ML-r²SCAN+rVV10 gives AgCsRb$_{2}$SSe (Pnnm) (at 300 K) an isotopically pure κ$_{ph}$ of 0.66 W/m-K.
ML-r²SCAN+rVV10 predicts that As$_{2}$S$_{10}$Zn$_{5}$ (C222) has an isotropic average of the lattice thermal conductivity tensor at 300 K without isotopic disorder (phonon Boltzmann equation, r2SCAN meta-GGA) of 4.3 W/m-K.
ML-r²SCAN+U gives CaLaTi$_{2}$O$_{6}$ (calcium lanthanum titanium oxide) (Pc) (at 300 K) an isotopically pure κ$_{ph}$ of 3.8 W/m-K.
ML-r²SCAN+U+rVV10 predicts that Np$_{2}$VCl$_{8}$ (neptunium vanadium chloride) (C2/m) (at 300 K) has an isotopically pure κ$_{ph}$ of 1.86 W/m-K.
ML-r²SCAN+rVV10 gives Ca2Cu2Te3 (Pnma) (temperature: 300) an isotropic average of the lattice thermal conductivity tensor at 300 K without isotopic disorder (phonon Boltzmann equation, r2SCAN meta-GGA) of 0.78 W/m-K.
ML-r2SCAN meta-GGA predicts that Zn$_{3}$Cd$_{4}$HgSe$_{8}$ (zinc cadmium mercury selenide) (R3m) has an isotropic average of the lattice thermal conductivity tensor at 300 K without isotopic disorder (phonon Boltzmann equation, r2SCAN meta-GGA) of 1.90 W/m-K.
ML-r2SCAN meta-GGA gives GdN$_{3}$O$_{9}$ (P2$_{1}$/c) (at 300 K) an isotopically pure κ$_{ph}$ of 0.92 W/m-K.
ML-r²SCAN+rVV10 gives CaHf$_{2}$SnS$_{6}$ (calcium hafnium tin sulfide) (C2/m) (at 300 K) an isotopically pure κ$_{ph}$ of 1.88 W/m-K.
ML-r²SCAN+U predicts that NiSeO4 (P21/c) (at 300 K) has an isotopically pure κ$_{ph}$ of 6.3 W/m-K.
ML-r²SCAN+rVV10 gives cadmium gallium telluride (I-4) an isotropic average of the lattice thermal conductivity tensor at 300 K without isotopic disorder (phonon Boltzmann equation, r2SCAN meta-GGA) of 3.6 W/m-K.
ML-r²SCAN+rVV10 predicts that YBiCo₂Se₅ (#63) (300 K) has an isotopically pure κ$_{ph}$ of 1.13 W/m-K.
ML-r2SCAN meta-GGA gives spinel CdLu$_{2}$Se$_{4}$ (at 300 K) an isotopically pure κ$_{ph}$ of 4.0 W/m-K.
ML-r²SCAN+rVV10 gives CdGeLi$_{2}$S$_{2}$Te$_{2}$ (C2) an isotropic average of the lattice thermal conductivity tensor at 300 K without isotopic disorder (phonon Boltzmann equation, r2SCAN meta-GGA) of 3.2 W/m-K.
ML-r2SCAN meta-GGA gives AgInCr$_{4}$S$_{8}$ (silver indium chromium sulfide) (F-43m) (at 300 K) an isotopically pure κ$_{ph}$ of 8.1 W/m-K.
ML-r²SCAN+rVV10 predicts that Ag$_{2}$AuTaTe$_{4}$ (silver gold tantalum telluride) (P-42m) (temperature: 300) has an isotropic average of the lattice thermal conductivity tensor at 300 K without isotopic disorder (phonon Boltzmann equation, r2SCAN meta-GGA) of 2.07 W/m-K.
ML-r²SCAN+rVV10 predicts that CaGa2P2 (P63/mmc) has an isotropic average of the lattice thermal conductivity tensor at 300 K without isotopic disorder (phonon Boltzmann equation, r2SCAN meta-GGA) of 10.9 W/m-K.
ML-r2SCAN meta-GGA predicts that Ca3Sb4O9 (R3) (temperature: 300) has an isotropic average of the lattice thermal conductivity tensor at 300 K without isotopic disorder (phonon Boltzmann equation, r2SCAN meta-GGA) of 1.19 W/m-K.
ML-r2SCAN meta-GGA gives Ca3Y6Zr2TiO18 (P21) (at 300 K) an isotopically pure κ$_{ph}$ of 2.66 W/m-K.
ML-r2SCAN meta-GGA predicts that O$_{12}$SSc$_{6}$ (I4/m) (at 300 K) has an isotopically pure κ$_{ph}$ of 6.5 W/m-K.
ML-r2SCAN meta-GGA gives MgSc2SnO6 (R-3) (at 300 K) an isotopically pure κ$_{ph}$ of 9.7 W/m-K.
ML-r²SCAN+rVV10 gives CdP$_{4}$S$_{3}$Se$_{4}$ (Pmc2$_{1}$) (temperature: 300) an isotropic average of the lattice thermal conductivity tensor at 300 K without isotopic disorder (phonon Boltzmann equation, r2SCAN meta-GGA) of 1.42 W/m-K.
ML-r2SCAN meta-GGA predicts that TlPO2 (P42/nmc) (at 300 K) has an isotopically pure κ$_{ph}$ of 0.99 W/m-K.
ML-r2SCAN meta-GGA predicts that In$_{6}$O$_{8}$RuSi$_{2}$ (Fm-3m) has an isotropic average of the lattice thermal conductivity tensor at 300 K without isotopic disorder (phonon Boltzmann equation, r2SCAN meta-GGA) of 4.0 W/m-K.
ML-r2SCAN meta-GGA predicts that CaNbF$_{7}$ (calcium niobium fluoride) (P2$_{1}$/m) (at 300 K) has an isotopically pure κ$_{ph}$ of 1.23 W/m-K.
ML-r2SCAN meta-GGA gives CaTaSiO4N (C2/c) an isotropic average of the lattice thermal conductivity tensor at 300 K without isotopic disorder (phonon Boltzmann equation, r2SCAN meta-GGA) of 3.21 W/m-K.
ML-r2SCAN meta-GGA predicts that CsRbGdLuO₄ (Pmma) (300 K) has an isotopically pure κ$_{ph}$ of 4.7 W/m-K.
ML-r2SCAN meta-GGA gives GeIn$_{2}$Se$_{4}$ (Cm) (at 300 K) an isotopically pure κ$_{ph}$ of 1.22 W/m-K.
ML-r²SCAN+rVV10 gives Cd$_{3}$PoS$_{2}$ (Fdd2) an isotropic average of the lattice thermal conductivity tensor at 300 K without isotopic disorder (phonon Boltzmann equation, r2SCAN meta-GGA) of 1.54 W/m-K.
ML-r2SCAN meta-GGA gives Ag$_{2}$CdGeTe$_{4}$ (Pmn2$_{1}$) (temperature: 300) an isotropic average of the lattice thermal conductivity tensor at 300 K without isotopic disorder (phonon Boltzmann equation, r2SCAN meta-GGA) of 0.87 W/m-K.
ML-r2SCAN meta-GGA predicts that AlInN$_{4}$SiZn (Cc) (temperature: 300) has an isotropic average of the lattice thermal conductivity tensor at 300 K without isotopic disorder (phonon Boltzmann equation, r2SCAN meta-GGA) of 42 W/m-K.
ML-r2SCAN meta-GGA predicts that Ba$_{5}$SeTe$_{4}$ (C2/m) (at 300 K) has an isotopically pure κ$_{ph}$ of 4.2 W/m-K.
ML-r2SCAN meta-GGA predicts that GeK$_{3}$NaO$_{4}$ (P2$_{1}$/c) (temperature: 300) has an isotropic average of the lattice thermal conductivity tensor at 300 K without isotopic disorder (phonon Boltzmann equation, r2SCAN meta-GGA) of 1.06 W/m-K.